Surrogate-model predictions

wurtzite GaN, substitutional Ta on the Ga sublattice beside a S atom occupying a N site by ML-predicted HSE06 => pair binding energy (S_N(+1) + Ta_Ga(+2) → S_N–Ta_Ga(+3)) -1.27 eV